Task: estimate the ML-r²SCAN result for an Y contact on GaN(0001).
Answer: specific interfacial energy -3.20 J m⁻²

Task: estimate the ML-r²SCAN result for α-FeSi2 on β-Ga2O3(-201).
Answer: specific interfacial energy -1.13 J m⁻²

Q: What does ML-r²SCAN give for an Ir contact on O-terminated diamond(111)?
A: The specific interfacial energy is 0.42 J m⁻².

Q: What does ML-r²SCAN give for Ag3Sn on AlGaAs2(001)?
A: The specific interfacial energy is 0.72 J m⁻².

Q: What does ML-r²SCAN give for VSn2 on ZnO(10-10)?
A: The specific interfacial energy is 0.49 J m⁻².

Task: estimate the ML-r²SCAN result for an YCu$_{5}$ contact on InAlAs$_{2}$(110).
Answer: specific interfacial energy 0.25 J m⁻²

Q: What does ML-r²SCAN give for a EuSi$_{2}$ contact on GaP(110)?
A: The specific interfacial energy is -0.03 J m⁻².

Task: estimate the ML-r²SCAN result for TiOs on CdS(10-10).
Answer: specific interfacial energy 0.57 J m⁻²

Task: estimate the ML-r²SCAN result for a MgPd contact on GaSb(100).
Answer: specific interfacial energy 0.47 J m⁻²

Q: What does ML-r²SCAN give for CaGe on AlGaSb2(001)?
A: The specific interfacial energy is -0.16 J m⁻².

Q: What does ML-r²SCAN give for a V$_{3}$Ge contact on Si(100), with segregated N?
A: The specific interfacial energy is 0.56 J m⁻².

Task: estimate the ML-r²SCAN result for a W$_{2}$B contact on GaAs(100).
Answer: specific interfacial energy 2.08 J m⁻²

Task: estimate the ML-r²SCAN result for a TiSi$_{2}$ contact on c-BN(110).
Answer: specific interfacial energy 3.24 J m⁻²

Q: What does ML-r²SCAN give for a RhSi contact on AlGaN$_{2}$(000$\bar{1}$)?
A: The specific interfacial energy is 1.68 J m⁻².

Task: estimate the ML-r²SCAN result for a ZrRu contact on InAlP$_{2}$(001).
Answer: specific interfacial energy 0.28 J m⁻²

Q: What does ML-r²SCAN give for a Hf contact on c-BN(110)?
A: The specific interfacial energy is 1.33 J m⁻².

Q: What does ML-r²SCAN give for Fe on O-terminated diamond(001)?
A: The specific interfacial energy is 0.29 J m⁻².

Task: estimate the ML-r²SCAN result for a Ti$_{2}$N contact on diamond(100).
Answer: specific interfacial energy 3.63 J m⁻²

Q: What does ML-r²SCAN give for ReO3 on 4H-SiC(000-1)?
A: The specific interfacial energy is -3.18 J m⁻².

Task: estimate the ML-r²SCAN result for NbAl3 on Si(001), with segregated Ge.
Answer: specific interfacial energy 1.30 J m⁻²

Q: What does ML-r²SCAN give for Be5Au on F-terminated diamond(111)?
A: The specific interfacial energy is -4.64 J m⁻².

Q: What does ML-r²SCAN give for V on Ga2AsP(110)?
A: The specific interfacial energy is 0.15 J m⁻².

Task: estimate the ML-r²SCAN result for a CaGe contact on c-BN(001).
Answer: specific interfacial energy 3.43 J m⁻²

Q: What does ML-r²SCAN give for Y5Si3 on CdTe(110)?
A: The specific interfacial energy is -0.74 J m⁻².

Q: What does ML-r²SCAN give for a Pd$_{2}$Si contact on AlAs(110)?
A: The specific interfacial energy is 1.03 J m⁻².

Task: estimate the ML-r²SCAN result for an Ag$_{3}$Sb contact on ZnO(0001).
Answer: specific interfacial energy 0.93 J m⁻²

Task: estimate the ML-r²SCAN result for a HfRh contact on GaSb(100).
Answer: specific interfacial energy 0.42 J m⁻²

Task: estimate the ML-r²SCAN result for NbGe2 on BeTe(001).
Answer: specific interfacial energy 1.23 J m⁻²

Q: What does ML-r²SCAN give for a VSi$_{2}$ contact on N-terminated diamond(110)?
A: The specific interfacial energy is 5.07 J m⁻².

Q: What does ML-r²SCAN give for an IrSn$_{2}$ contact on SiGe(110)?
A: The specific interfacial energy is 0.71 J m⁻².

Q: What does ML-r²SCAN give for a Ni$_{2}$Si contact on InAlAs$_{2}$(110)?
A: The specific interfacial energy is 1.39 J m⁻².

Q: What does ML-r²SCAN give for a TiOs contact on GaP(100)?
A: The specific interfacial energy is 1.10 J m⁻².